Machine-learning estimates for known or invented materials (not calculations):

| Compound | Symmetry | System | Method | Remark | Result |
|---|---|---|---|---|---|
| orthorhombic Mn₃Bi₂As₄O₁₂ | Fmm2 | - | ML-HSE06 | - | ion-clamped dielectric constant 4.18 |
| tetragonal Y₂Hf₂O₅Se₂ | I4/mmm | vanadium atom occupying a Hf lattice site | ML-HSE06 | further charges may be stable | E(+/0) - E_VBM 0.01 eV |
| In₀.₈₁₂₅Ga₀.₁₈₇₅As₀.₆₈₇₅Sb₀.₃₁₂₅/In₀.₉₃₇₅Al₀.₀₆₂₅As₀.₉₃₇₅Sb₀.₀₆₂₅ heterostructure, (001) orientation, at the in-plane lattice constant of GaSb | - | - | ML-HSE06 with spin–orbit coupling | this method failed a lab check | valence band offset (In₀.₈₁₂₅Ga₀.₁₈₇₅As₀.₆₈₇₅Sb₀.₃₁₂₅ relative to In₀.₉₃₇₅Al₀.₀₆₂₅As₀.₉₃₇₅Sb₀.₀₆₂₅) 0.25 eV |
| amorphous Hf0.8Zr0.2O2 on InAs | - | - | ML-r2SCAN with hybrid band edges | a learned potential made the glass; this method failed a lab check | conduction band offset (Hf₀.₈Zr₀.₂O₂ relative to InAs) 3.28 eV |
| In₀.₈₁₂₅Ga₀.₁₈₇₅As₀.₃₁₂₅P₀.₆₈₇₅/InₓGa₁₋ₓP (x = 0.9375) heterostructure, (001) orientation, at the in-plane lattice constant of GaP₀.₃₁₂₅Sb₀.₆₈₇₅ | - | - | ML-HSE06 with spin–orbit coupling | this method failed a lab check | conduction band offset (In₀.₉₃₇₅Ga₀.₀₆₂₅P relative to In₀.₈₁₂₅Ga₀.₁₈₇₅As₀.₃₁₂₅P₀.₆₈₇₅) 0.11 eV |
| Mo | Im-3m | dilute Zr solute | ML-r2SCAN | - | solution energy relative to the elemental solute -0.18 eV |
| monoclinic CaH₂P₂O₇ | C2/c | antisite Ca on the H sublattice | ML-r2SCAN with HSE06 band edges | further charges may be stable | E(+/0) - E_VBM 2.19 eV |
| trigonal Ba₃Sr₉Ta₁₆O₄₈ | P3m1 | - | ML-PBEsol | - | B_0 184 GPa |